Output of a DFT surrogate for materials that may not exist (not simulated directly).

ML-r²SCAN+rVV10 with HSE06 band edges run on film of TiSi (210) on ZrSiO4 (110) (remark: this method failed a lab check) finished: hole barrier = 4.89 eV
ML-r²SCAN+rVV10 with HSE06 band edges run on film of Ru (10-10) on Y2Si2O7 (110) (remark: this method failed a lab check) finished: hole barrier = 4.24 eV
ML-r²SCAN+rVV10 with HSE06 band edges run on film of RhTe (10-11) on BaZnOS (010) (remark: this method failed a lab check) finished: hole barrier = 2.05 eV
ML-r²SCAN+rVV10 with HSE06 band edges run on film of ScB2 (10-11) on Tb2O2Te (103) (remark: this method failed a lab check; 4f levels left out) finished: hole barrier = 1.37 eV
ML-r²SCAN+rVV10 with HSE06 band edges run on P42/mnm RuO2(101) on Pa-3 SrN2O6(111) (remark: this method failed a lab check) finished: hole barrier = 4.09 eV
ML-r²SCAN+rVV10 with HSE06 band edges run on film of TaC (100) on cubic C (111) (remark: this method failed a lab check) finished: hole barrier = 0.99 eV
ML-r²SCAN+rVV10 with HSE06 band edges run on film of Cu (110) on Ge2As2Te5 (0001) (remark: this method failed a lab check) finished: hole barrier = 0.39 eV
ML-r²SCAN+rVV10 with HSE06 band edges run on Fm-3m CoSi2(110) on R-3m GeSb2Te4(0001) (remark: this method failed a lab check) finished: hole barrier = 0.16 eV